Properties predicted by machine learning for known or invented materials

Within ML-r²SCAN, K2As3Te3 in P6_3/mcm is found to have a volume of 35.8 Å³/atom.
TaC(100) on a Mg2NF(001) substrate, fit 3 was studied in ML-r2SCAN+rVV10, where its shortest distance across equals 2.15 Å.
Sc2Ni2Mg in C2/c was studied in ML-r²SCAN, where its mean interband ε2 from 800 to 2500 nm equals 40.5.
CaZnS2 in Cmc2_1 was studied in ML-r2SCAN+rVV10, where its estimated gap slope with log volume equals 1.97 eV.